Output of a DFT surrogate for materials that may not exist (not first-principles results)

Na3Sb (10-11) (P6_3/mmc)/Al2O3 (0001) (R-3c) junction by ML-r2SCAN+rVV10 with HSE06 band edges → valence-band edge of Na3Sb above that of Al2O3 3.54 eV
SrS3 (Aea2, No. 41), substitutional N impurity at the S site by ML-r2SCAN+rVV10 with HSE06 band edges (remark: further charges may be stable) → ε(0/−1) − E_v 1.18 eV